Estimates for ideal, clean interfaces

When R-3m MgB9N(0001) on P63mc BeO(0001)A is calculated with ML-estimated r2SCAN+rVV10, the work of separation is 2.94 J/m².
When fluorite-type PrH2 (110) on cubic TiC (100) is calculated with ML-estimated r2SCAN+rVV10, the work of separation is 1.6 J/m².
We ran ML-estimated r2SCAN+rVV10 on rhombohedral GaF3 (10-14) on rhombohedral SrZrN2 (10-14) and found that its work of separation is 1.1 J/m².
We ran ML-estimated r2SCAN+rVV10 on Pm-3m BaNbO3(100) on P42/mnm FeF2(110) (remark: this method failed a lab check: work of separation) and found that its work of separation is 1.42 J/m².
When trigonal HfTe2 (0001) on monoclinic TaSe3 (10-1) is calculated with ML-estimated r2SCAN+rVV10, the work of separation is 0.24 J/m².
We ran ML-estimated r2SCAN+rVV10 on cubic V3Ge (100) on GaSe (0001) (P63/mmc) (remark: this method failed a lab check: work of separation) and found that its work of separation is 1.29 J/m².
We ran ML-estimated r2SCAN+rVV10 on cubic SrTiO3 (110) on tetragonal Ba4Sb2O (101) and found that its work of separation is 0.77 J/m².
We ran ML-estimated r2SCAN+rVV10 on L12 ScRh3 (100) on orthorhombic perovskite NaMgF3 (101) (remark: this method failed a lab check: work of separation) and found that its work of separation is 1.13 J/m².
When orthorhombic BaAg2 (121) on cubic CsH (110) is calculated with ML-estimated r2SCAN+rVV10 (remark: this method failed a lab check: work of separation), the work of separation is 0.64 J/m².
When NaCl-type ThGe (100) on cubic TiNiSn (100) is calculated with ML-estimated r2SCAN+rVV10 (remark: this method failed a lab check: work of separation), the work of separation is 2.85 J/m².
We ran ML-estimated r2SCAN+rVV10 on R-3m Bi(01-12) on P21/m HfS3(001) (remark: this method failed a lab check: work of separation) and found that its work of separation is 0.28 J/m².
We ran ML-estimated r2SCAN+rVV10 on monoclinic InTaO4 (010) on orthorhombic YFeO3 (110) and found that its work of separation is 1.93 J/m².
When hexagonal WC (10-10) on tetragonal ZnF2 (110) is calculated with ML-estimated r2SCAN+rVV10 (remark: this method failed a lab check: work of separation), the work of separation is 0.8 J/m².
When tetragonal V5Si3 (110) on cubic HfRu (110) is calculated with ML-estimated r2SCAN+rVV10, the work of separation is 4.25 J/m².
When rock-salt NaI (100) on chalcopyrite CuBS2 (101) is calculated with ML-estimated r2SCAN+rVV10, the work of separation is 0.5 J/m².
When tetragonal TaO2 (100) on hexagonal Ta2AlC (0001) is calculated with ML-estimated r2SCAN+rVV10, the work of separation is 3.13 J/m².
When CaMoO4 (112) with a CuAu (101) overlayer is calculated with ML-estimated r2SCAN+rVV10 (remark: this method failed a lab check: a work of adhesion's change between two substrates), the work of separation is 0.55 J/m².
When P6/mmm TaB2(10-12) on P42/mnm TiO2(100) is calculated with ML-estimated r2SCAN+rVV10 (remark: this method failed a lab check: work of separation), the work of separation is 1.93 J/m².
We ran ML-estimated r2SCAN+rVV10 on Cmcm NbB(111) on P63/m LaBr3(11-20) (remark: this method failed a lab check: work of separation) and found that its work of separation is 0.78 J/m².
We ran ML-estimated r2SCAN+rVV10 on hexagonal Tc (0001) on η′-Cu6Sn5 (001) and found that its work of separation is 3.07 J/m².
When GaPO4 (01−12) with a Sr (001) overlayer is calculated with ML-estimated r2SCAN+rVV10 (remark: this method failed a lab check: a work of adhesion's change between two substrates), the work of separation is 2.19 J/m².
We ran ML-estimated r2SCAN+rVV10 on perovskite LaLuO3 (001) on cubic Ba2MgWO6 (110) and found that its work of separation is 1.61 J/m².
We ran ML-estimated r2SCAN+rVV10 on Ta-terminated tungsten carbide-type TaN (10−11) with a Zr (0001) overlayer (remark: this method has passed no lab check, and failed one on pairs that react) and found that its work of separation is 4.33 J/m².
We ran ML-estimated r2SCAN+rVV10 on orthorhombic YGe (010) on orthorhombic KCuO2 (010) (remark: this method failed a lab check: work of separation) and found that its work of separation is 2.55 J/m².
We ran ML-estimated r2SCAN+rVV10 on orthorhombic YSi (001) on cubic ScS (100) and found that its work of separation is 0.97 J/m².
When δ-NbN (100) on cubic ScPtSb (110) is calculated with ML-estimated r2SCAN+rVV10 (remark: this method failed a lab check: work of separation), the work of separation is 1.74 J/m².
When tetragonal TaMoN (001) on cubic HfRu (111) is calculated with ML-estimated r2SCAN+rVV10, the work of separation is 2.98 J/m².
When Cmcm SrSn(001) on Fm-3m Al(100) is calculated with ML-estimated r2SCAN+rVV10, the work of separation is 1.15 J/m².
When bcc Nb (100) on CsCl-type ThTe (110) is calculated with ML-estimated r2SCAN+rVV10, the work of separation is 2.65 J/m².
When Pm-3n V3Si(111) on P63/mmc Ho(0001) is calculated with ML-estimated r2SCAN+rVV10, the work of separation is 3.38 J/m².
We ran ML-estimated r2SCAN+rVV10 on P63/mmc Mg(0001) on I4/m Ta4N5(100) and found that its work of separation is 1.96 J/m².
When fcc Cu (111) on rock-salt TbN (100) is calculated with ML-estimated r2SCAN+rVV10 (remark: this method failed a lab check: work of separation), the work of separation is 1.61 J/m².